The numbers that follow are not calculations or measurements: all are machine-learned estimates of what the specified method would give. Some random noise has been added.

For reference, the ML-estimated HSE06 pair binding energy for neutral pair from neutral constituents (energy cost of separating the pair) for the F interstitial next to the H interstitial (F_{i}–H_{i}) in zincblende gallium monoarsenide (F-43m, no. 216) is 1.5 eV.
Property: dopant segregation energy (positive if the dopant prefers the semiconductor interior to every interface site); system: the Ge_Si substitutional defect sitting between the Au3Zn film and the Si(111) surface (remark: an idealized interface); ML-estimated r²SCAN value: 0.0 eV.
For the binding energy (positive if they attract) (between neutral defects) of the Cl_Si-Pd_Si associate in silicon-I, ML-estimated HSE06 yields about 2.4 eV.
Checked the ML-estimated r²SCAN relaxed separation work for Ru(0001)/quartz-type GeO2(0001) with 1.2e15 atoms/cm² of hydrogen between film and substrate (remark: not checked against measurements) and got 0.2 J m-2.
Note on a S–Cr defect pair (S_i–Cr_i) in beta-Ga2O3: binding energy E_b (energy released on pairing) for neutral defects with ML-estimated HSE06 is 3.2 eV.
The short answer is that the ML-estimated r²SCAN dopant segregation energy (positive if the dopant prefers the semiconductor interior to every interface site) for interstitial cobalt at the SiGe(100) face beneath a layer of TiNi2Ga (remark: an idealized interface) is -2.4 eV.
The binding energy of the complex (neutral defects, energy cost of separating the pair) for interstitial Cu next to interstitial vanadium in monoclinic ZrO2 (P21/c), according to ML-estimated HSE06, is 0.4 eV.
Note that the ML-estimated r²SCAN relaxed interfacial work of separation for the Pt(001)/IrO2(100) interface after the addition of fluorine at a dose of 1.3e15 cm^-2 (remark: not checked against measurements) is 1.4 J m-2.
For reference, the ML-estimated HSE06 association energy for neutral defects (energy cost of separating the pair) for the Pd_Si–Ga_Ge complex in zinc blende Si₀.₅Ge₀.₅ (modeled as an ordered alloy) is about 0.1 eV.
ML-estimated r2SCAN+rVV10 | a layer of Ag(111) on a substrate of Nb2O5(111) with hydrogen at a coverage of 0.50 ML sandwiched between them (remark: this method failed a lab check: a work of adhesion's change between two substrates) | impurity-modified work of separation | 0.72 J m-2
The ML-estimated r²SCAN functional places the interfacial segregation energy for the Hf5Ga3 (relaxed from COD 1523286)/SiGe(110) interface with substitutional zinc on the Si site (remark: an idealized interface) at -1.35 eV.
With exchange and correlation described by ML-estimated HSE06, the complex binding energy (positive if bound) for neutral pair from neutral constituents for a chlorine–aluminum defect pair (Cl_O–Al_i) in tetragonal germanium dioxide is -1.3 eV.
Property: binding energy Eb (neutral defects, positive = bound); system: the (Co_Ga–Liᵢ) defect complex in cubic GaAs; ML-estimated HSE06 value: 0.8 eV.
The entry for the Pt$_{B}$–F$_{As}$ complex in cubic boron arsenide records the ML-estimated HSE06 E$_{bind}$ (isolated defects minus complex) for neutral defects as 2.2 eV.
ML-estimated r²SCAN | the Rh(111)/LiF(001) stack with nitrogen impurities at 8.1e14 cm⁻² between the layers (remark: not checked against measurements) | interfacial work of separation (both surfaces relaxed, impurity retained by the one that binds it more strongly) | 0.0 J m-2
The ML-estimated HSE06 number for the pairing energy for neutral defects (positive if bound) of the (Tiᵢ–Crᵢ) defect complex in B3 AlAs is about 1.3 eV.
ML-estimated r²SCAN segregation energy (best interface site versus semiconductor bulk, negative values favour pile-up) for the carbon-on-Ge substitution at the interface between Pt and Ge(100) (remark: an idealized interface): -0.9 eV.
Going by ML-estimated HSE06, the pairing energy (positive if bound) for neutral defects for the W_Y-Al_i associate in cubic Y2O3 (Ia-3) should be 1.4 eV.
